{"compound": "Ta0.6Al0.4O2.1/Ge", "method": "ML-r²SCAN with hybrid band edges", "remark": "a learned potential made the glass; this method failed a lab check", "electron barrier [eV]": 2.06}
{"compound": "amorphous Y2Si2O7 on GaN", "method": "ML-r²SCAN with hybrid band edges", "remark": "a learned potential made the glass; this method failed a lab check", "electron barrier [eV]": 2.74}
{"compound": "Ga0.9Mg0.1O1.05N0.26/GaN", "method": "ML-r²SCAN with hybrid band edges", "remark": "a learned potential made the glass; this method failed a lab check", "electron barrier [eV]": 0.21}
{"compound": "amorphous Si0.8Ge0.2O2 on Ga2AsSb", "method": "ML-r²SCAN with hybrid band edges", "remark": "a learned potential made the glass; this method failed a lab check", "electron barrier [eV]": 3.37}
{"compound": "amorphous P0.6Ta0.4O1.9 on GaN", "method": "ML-r²SCAN with hybrid band edges", "remark": "a learned potential made the glass; this method failed a lab check", "electron barrier [eV]": 2.50}
{"compound": "amorphous Sc2Hf2O7 on InAs", "method": "ML-r²SCAN with hybrid band edges", "remark": "a learned potential made the glass; this method failed a lab check", "electron barrier [eV]": 3.40}
{"compound": "La0.9Y0.1O1.09N0.27/1L-WS2", "method": "ML-r²SCAN with hybrid band edges", "remark": "a learned potential made the glass; this method failed a lab check", "electron barrier [eV]": 2.44}
{"compound": "Ge0.5Y0.5O0.91N0.23/1L-WS2", "method": "ML-r²SCAN with hybrid band edges", "remark": "a learned potential made the glass; this method failed a lab check", "electron barrier [eV]": 1.85}
{"compound": "Ca0.9Al0.1O1.05/4H-SiC", "method": "ML-r²SCAN with hybrid band edges", "remark": "a learned potential made the glass; this method failed a lab check", "electron barrier [eV]": -0.38}
{"compound": "Sm0.8Sc0.2O1.5/1L-MoS2", "method": "ML-r²SCAN with hybrid band edges", "remark": "a learned potential made the glass; this method failed a lab check; 4f levels left out", "electron barrier [eV]": 3.33}
{"compound": "amorphous Hf0.8Ti0.2O2 on monolayer MoTe2", "method": "ML-r²SCAN with hybrid band edges", "remark": "a learned potential made the glass; this method failed a lab check", "electron barrier [eV]": 1.15}
{"compound": "HfxSi1−xO2 (x = 0.8)/SiGe", "method": "ML-r²SCAN with hybrid band edges", "remark": "a learned potential made the glass; this method failed a lab check", "electron barrier [eV]": 2.24}
{"compound": "Ta0.7Ti0.3O2.35/1L-MoS2", "method": "ML-r²SCAN with hybrid band edges", "remark": "a learned potential made the glass; this method failed a lab check", "electron barrier [eV]": 0.90}
{"compound": "Hf0.7Ba0.3O1.7/InAlAs2", "method": "ML-r²SCAN with hybrid band edges", "remark": "a learned potential made the glass; this method failed a lab check", "electron barrier [eV]": 1.88}
{"compound": "amorphous Ta0.8Ti0.2O2.06N0.23 on GaAs", "method": "ML-r²SCAN with hybrid band edges", "remark": "a learned potential made the glass; this method failed a lab check", "electron barrier [eV]": 0.86}
{"compound": "amorphous B0.8Hf0.2O0.97N0.42 on 4H-SiC", "method": "ML-r²SCAN with hybrid band edges", "remark": "a learned potential made the glass; this method failed a lab check", "electron barrier [eV]": 2.27}
{"compound": "Al2Si2O7/InGaAs2", "method": "ML-r²SCAN with hybrid band edges", "remark": "a learned potential made the glass; this method failed a lab check", "electron barrier [eV]": 4.16}
{"compound": "Nb0.8Sn0.2O2.4/1L-WSe2", "method": "ML-r²SCAN with hybrid band edges", "remark": "a learned potential made the glass; this method failed a lab check", "electron barrier [eV]": -0.45}
{"compound": "HfxSi1−xO2 (x = 0.9)/GaP", "method": "ML-r²SCAN with hybrid band edges", "remark": "a learned potential made the glass; this method failed a lab check", "electron barrier [eV]": 1.68}
{"compound": "Y0.8Al0.2O1.5/Ge", "method": "ML-r²SCAN with hybrid band edges", "remark": "a learned potential made the glass; this method failed a lab check", "electron barrier [eV]": 2.67}
{"compound": "SiTiS4/Ge", "method": "ML-r²SCAN with hybrid band edges", "remark": "a learned potential made the glass; this method failed a lab check", "electron barrier [eV]": 1.54}
{"compound": "Al0.9In0.1O1.5/GaN", "method": "ML-r²SCAN with hybrid band edges", "remark": "a learned potential made the glass; this method failed a lab check", "electron barrier [eV]": 1.37}
{"compound": "Ti0.9La0.1O1.95/4H-SiC", "method": "ML-r²SCAN with hybrid band edges", "remark": "a learned potential made the glass; this method failed a lab check", "electron barrier [eV]": -0.40}
{"compound": "Sr0.5Y0.5O1.07N0.12/GaN", "method": "ML-r²SCAN with hybrid band edges", "remark": "a learned potential made the glass; this method failed a lab check", "electron barrier [eV]": 1.01}
{"compound": "amorphous Lu2Se3 on 4H-SiC", "method": "ML-r²SCAN with hybrid band edges", "remark": "a learned potential made the glass; this method failed a lab check", "electron barrier [eV]": 0.11}
{"compound": "amorphous B2Ba2O5 on monolayer WS2", "method": "ML-r²SCAN with hybrid band edges", "remark": "a learned potential made the glass; this method failed a lab check", "electron barrier [eV]": 3.34}
{"compound": "ErYO3/Si", "method": "ML-r²SCAN with hybrid band edges", "remark": "a learned potential made the glass; this method failed a lab check; 4f levels left out", "electron barrier [eV]": 1.59}
{"compound": "Sn0.5Ti0.5O1.71N0.19/4H-SiC", "method": "ML-r²SCAN with hybrid band edges", "remark": "a learned potential made the glass; this method failed a lab check", "electron barrier [eV]": -0.71}
{"compound": "HfO1.22N0.52/GaAs", "method": "ML-r²SCAN with hybrid band edges", "remark": "a learned potential made the glass; this method failed a lab check", "electron barrier [eV]": 1.41}
{"compound": "Nb0.7Mg0.3O2.05/GaN", "method": "ML-r²SCAN with hybrid band edges", "remark": "a learned potential made the glass; this method failed a lab check", "electron barrier [eV]": 1.04}
{"compound": "SixZr1−xO2 (x = 0.8)/1L-WS2", "method": "ML-r²SCAN with hybrid band edges", "remark": "a learned potential made the glass; this method failed a lab check", "electron barrier [eV]": 2.41}
{"compound": "Al0.8Ti0.2O1.16N0.29/GaN", "method": "ML-r²SCAN with hybrid band edges", "remark": "a learned potential made the glass; this method failed a lab check", "electron barrier [eV]": 1.50}